ML estimates for materials that may not exist

Q: What does ML-HSE06 + spin-orbit coupling give for In0.5625Al0.4375As/In0.625Al0.375As0.875Sb0.125 on GaSb(110) (remark: this method failed a lab check)?
A: The CBO (In0.625Al0.375As0.875Sb0.125 relative to In0.5625Al0.4375As) is 0.00 eV.

Task: estimate the ML model of a learned potential result for amorphous SiAlON (35.4 at.% Si, 1.5 at.% Al, 43.6 at.% O and 19.6 at.% N).
Answer: ρ 2.55 g cm⁻³

Task: estimate the ML-r2SCAN meta-GGA result for amorphous Co53Zr26Cr21 (remark: a learned potential made the glass).
Answer: ΔEf 0.10 eV atom⁻¹

Q: What does ML-r2SCAN meta-GGA give for Ba2HSn (Amm2)?
A: The modulus of rigidity (G) is 13.6 GPa.

Task: estimate the ML-r2SCANh result for Cd15 Ni1 O16 (Cm, #8).
Answer: estimated energy gap 0.51 eV

Q: What does ML-HSE06 hybrid DFT give for the Ba_Ag defect in Ag1 Te1 Tl1 (Pnma, #62) (remark: further charges may be stable)?
A: The (0/+1) charge transition level above the VBM is 1.11 eV.

Q: What does ML-r2SCAN meta-GGA give for RbNaCoMnSe3 (Cmc21) (at 300 K)?
A: The isotope-pure lattice thermal conductivity (LTC) is 0.84 W/m·K.

Q: What does ML-r2SCAN+rVV10 give for Rh (100)/1L-WSSe (S side down)?
A: The unrelaxed interfacial cleavage energy is 1.63 J/m2.

Task: estimate the ML-r2SCAN meta-GGA result for Al1 Cu1 O1 Te1 (Cc, #9) (300 K).
Answer: isotope-pure lattice thermal conductivity (LTC) 3.3 W/m·K

Task: estimate the ML-r2SCAN meta-GGA result for Sn2Au4Pd3Ga (P-4m2).
Answer: estimated energy gap 0.00 eV

Q: What does ML-HSE06 + spin-orbit coupling give for an AlxGa1−xN (x = 0.1875)/Mg0.375Cd0.1875Zn0.4375O heterostructure, pseudomorphic on GaN(0001) (remark: this method failed a lab check)?
A: The CBO (Mg0.375Cd0.1875Zn0.4375O relative to Al0.1875Ga0.8125N) is -0.58 eV.

Task: estimate the ML-DD-r2SCANH with spin-orbit coupling result for Ba3 O9 Sb2 Sr1 (P6_3/m, #176).
Answer: estimated energy gap 6.57 eV

Q: What does ML-r2SCAN+rVV10 give for Cl2 I2 Ta1 (Immm, #71)?
A: The isotopically pure average lattice thermal conductivity at 300 K (r2SCAN, BTE) is 2.31 W/m·K.

Q: What does ML-r2SCAN+rVV10 give for amorphous hafnium niobium barium oxide (Hf0.84Nb0.1Ba0.06O1.99) (remark: a learned potential made the glass)?
A: The E-modulus is 131 GPa.

Q: What does ML-r2SCAN meta-GGA give for Cr3Rh on a-SiO2 (remark: a learned potential made the glass; this method failed a lab check)?
A: The effective work function (EWF) is 4.23 eV.

Q: What does ML-r2SCAN+rVV10 give for a (0001) slab of LiVS2 (lithium vanadium disulfide) (P31m, #157)?
A: The surface energy σ is 0.67 J/m2.